Compound	Space group	Case	Method	γ_surf [J m⁻²]
DyAgCl4	P3	(01-12) surface	ML-r2SCAN+rVV10	0.33
trigonal Li₂₄B₃As₃P₈O₃₂	P321, #150	(202̄1) surface	ML-DFT-r2SCAN	0.56
orthorhombic Fe₄RuLa	Cmcm, #63	(100) surface	ML-DFT-r2SCAN	1.55
triclinic C₁₈H₃₆F₆N₄NiO₆S₄	P1̄, #2	(010) surface	ML-r2SCAN+rVV10	0.13
tetragonal In₇ZnBa₂	P4mm, #99	(001) surface	ML-DFT-r2SCAN	0.71
monoclinic Mg₃Er₄Te₂	P2/m, #10	(001) surface	ML-DFT-r2SCAN	0.74
barite-type barium tetrafluoroberyllate	-	(001) surface	ML-DFT-r2SCAN	0.45
rhombohedral PtPd₂Sc₄	R3̄m, #166	(011̄5) surface	ML-DFT-r2SCAN	1.29